Neural-network predictions for real and hypothetical materials.

Within ML-r2SCAN, Sr3Ge6O12N2 (P-3) is found to have a predicted band gap of 3.69 eV. Within ML-HSE06, v_C in wurtzite-derived BeCN₂ (remark: further charges may be stable) is found to have a transition level above valence band (+1/0) of 1.77 eV.